Estimates, from a fitted model

For each compound: ML-estimated lattice constant a [Å]; ML-estimated formation enthalpy [eV per atom]; ML-estimated Debye temperature Θ_D [K]
CdF6Ga (R-3), 5.128 -2.66 304
C6CoGeN6Na2 (Fm-3m), 9.85 0.02 282
BrCoMoO4 (P4/nmm), 7.27 -1.56 276
C2MnSc (P6_3/mmc), 3.558 -0.47 697
RhSe2Y6 (P-62m), 8.16 -1.11 231
Ge4HoN7Sr (P6_3mc), 6.64 -0.69 502
ClGe3La5 (P6_3/mcm), 9.55 -1.16 228
AlFeSe (P6_3/mmc), 3.737 -0.52 329
SiTmV (P4/nmm), 3.921 -0.66 329
Au2Cd (P-62c), 6.200 -0.15 166
Er3.78CoMg1.22 (F-43m), 13.57 -0.20 208
NbSiBi (P4/nmm), 3.790 -0.34 317
Sr2H0.05Tl0.95CuO5.24 (P4/mmm), 4.024 -1.81 338
AgIn1.8Sn0.2 (I4/mcm), 7.97 -0.07 165
Al2Mn (Fd-3m), 6.62 -0.23 522
AlCa3 (P6_3/mmc), 8.19 -0.20 297